crystal & method & remark & result \\
\hline
β-AlIn$_{0.5}$Ga$_{0.5}$O$_{3}$/β-Al$_{0.75}$In$_{0.5}$Ga$_{0.75}$O$_{3}$, strained to β-Al$_{0.75}$Ga$_{1.25}$O$_{3}$ ($\bar{2}$01) & an ML model of a dielectric-dependent hybrid+SOC & this method failed a lab check & valence band offset ΔE$_{v}$ (positive if lower in β-Al$_{0.75}$In$_{0.5}$Ga$_{0.75}$O$_{3}$) -0.07 eV \\
PbHf$_{0.5}$Sn$_{0.5}$O$_{3}$/SrHf$_{0.25}$Ti$_{0.75}$O$_{3}$, strained to BaZrO$_{3}$ (001) & an ML model of a dielectric-dependent hybrid+SOC & this method failed a lab check & valence band offset ΔE$_{v}$ (positive if lower in SrHf$_{0.25}$Ti$_{0.75}$O$_{3}$) 0.30 eV \\
β-(Al$_{0.125}$Ga$_{0.875}$)$_{2}$O$_{3}$/β-Al$_{0.25}$In$_{0.5}$Ga$_{1.25}$O$_{3}$, strained to β-Al$_{0.5}$In$_{0.5}$GaO$_{3}$ (010) & an ML model of a dielectric-dependent hybrid+SOC & this method failed a lab check & valence band offset ΔE$_{v}$ (positive if lower in β-Al$_{0.25}$In$_{0.5}$Ga$_{1.25}$O$_{3}$) -0.04 eV \\
β-Al$_{0.5}$In$_{0.25}$Ga$_{1.25}$O$_{3}$/β-(Al$_{0.625}$Ga$_{0.375}$)$_{2}$O$_{3}$, strained to β-Al$_{0.75}$Ga$_{1.25}$O$_{3}$ (001) & an ML model of a dielectric-dependent hybrid+SOC & this method failed a lab check & valence band offset ΔE$_{v}$ (positive if lower in β-Al$_{1.25}$Ga$_{0.75}$O$_{3}$) 0.32 eV \\